Surrogate-model predictions

{"compound": "film of orthorhombic SrNbO3(010) on cubic SrHg(100)", "method": "surrogate r2SCAN+rVV10", "work of separation (WoS) [J/m^2]": 2.04}
{"compound": "Pm-3m TiRe(110) on P21/m TiS3(001)", "method": "surrogate r2SCAN+rVV10", "remark": "this method failed a lab check: work of separation", "work of separation (WoS) [J/m^2]": 3.72}
{"compound": "film of cubic Nb(111) on cubic GaAs(111)A", "method": "surrogate r2SCAN+rVV10", "remark": "this method failed a lab check: work of separation", "work of separation (WoS) [J/m^2]": 3.45}
{"compound": "film of cubic LaMg3(100) on cubic HoMg(100)", "method": "surrogate r2SCAN+rVV10", "work of separation (WoS) [J/m^2]": 1.98}
{"compound": "film of cubic Co2FeAl(110) on tetragonal AlGaAs2(112) [zincblende (110)]", "method": "surrogate r2SCAN+rVV10", "remark": "this method failed a lab check: work of separation", "work of separation (WoS) [J/m^2]": 2.27}
{"compound": "film of trigonal Ta2C(10-10) on orthorhombic Sb2S3(101)", "method": "surrogate r2SCAN+rVV10", "remark": "this method failed a lab check: work of separation", "work of separation (WoS) [J/m^2]": 3.75}
{"compound": "Pt3Sn(111) on TaN-ended TaN(10−11) (tungsten carbide structure)", "method": "surrogate r2SCAN+rVV10", "remark": "this method has passed no lab check, and failed one on pairs that react", "interfacial cleavage energy [J/m^2]": 2.84}
{"compound": "F-43m CdS(110) on P-4m2 AlGaAs2(001) [zincblende (100)]", "method": "surrogate r2SCAN+rVV10", "work of separation (WoS) [J/m^2]": 0.72}
{"compound": "Pnnm PtGe2(110) on I-4 Ti3Ge(110)", "method": "surrogate r2SCAN+rVV10", "work of separation (WoS) [J/m^2]": 2.61}
{"compound": "film of tetragonal VNi3(112) on cubic LaPt2(111)", "method": "surrogate r2SCAN+rVV10", "work of separation (WoS) [J/m^2]": 3.46}
{"compound": "interface between W(110) and Ta3N5(110)", "method": "surrogate r2SCAN+rVV10", "remark": "this method failed its lab check", "interfacial cleavage energy [J/m^2]": 2.79}
{"compound": "I4/mcm CuAl2(110) on Pm-3m LuPd(100)", "method": "surrogate r2SCAN+rVV10", "work of separation (WoS) [J/m^2]": 2.94}
{"compound": "film of orthorhombic Cr3C(001) on monoclinic HgCdO2(100)", "method": "surrogate r2SCAN+rVV10", "remark": "this method failed a lab check: work of separation", "work of separation (WoS) [J/m^2]": 3.47}
{"compound": "Pd(111) on NbC(110) (rock salt structure)", "method": "surrogate r2SCAN+rVV10", "remark": "this method has passed no lab check, and failed one on pairs that react", "interfacial cleavage energy [J/m^2]": 4.21}
{"compound": "interface between Ca(001) and SnO2(101)", "method": "surrogate r2SCAN+rVV10", "remark": "this method failed a lab check: a work of adhesion's change between two substrates", "interfacial cleavage energy [J/m^2]": 3.37}
{"compound": "film of tetragonal PdHg(110) on cubic VIr3(110)", "method": "surrogate r2SCAN+rVV10", "work of separation (WoS) [J/m^2]": 3.08}
{"compound": "I4/mcm W2B(101) on I4/mmm Pa(110)", "method": "surrogate r2SCAN+rVV10", "work of separation (WoS) [J/m^2]": 4.78}
{"compound": "film of cubic Nb(110) on orthorhombic CaZrO3(100)", "method": "surrogate r2SCAN+rVV10", "remark": "this method failed a lab check: work of separation", "work of separation (WoS) [J/m^2]": 2.14}
{"compound": "film of tetragonal PtS(101) on cubic Ba2MgWO6(100)", "method": "surrogate r2SCAN+rVV10", "work of separation (WoS) [J/m^2]": 0.9}
{"compound": "film of cubic NdMg2(100) on cubic HoTe(100)", "method": "surrogate r2SCAN+rVV10", "work of separation (WoS) [J/m^2]": 1.33}
{"compound": "film of monoclinic TaSb2(20-1) on cubic ErMg(100)", "method": "surrogate r2SCAN+rVV10", "work of separation (WoS) [J/m^2]": 2.6}
{"compound": "film of cubic YH2(110) on trigonal PbSb2O6(10-11)", "method": "surrogate r2SCAN+rVV10", "remark": "this method failed a lab check: work of separation", "work of separation (WoS) [J/m^2]": 2.57}
{"compound": "film of orthorhombic Y4C5(010) on hexagonal TaS2(0001)", "method": "surrogate r2SCAN+rVV10", "work of separation (WoS) [J/m^2]": 2.04}
{"compound": "interface between Ce(111) and tetragonal zirconia-structured ZrO2(001)", "method": "surrogate r2SCAN+rVV10", "remark": "this method failed a lab check: a work of adhesion's change between two substrates", "interfacial cleavage energy [J/m^2]": 1.96}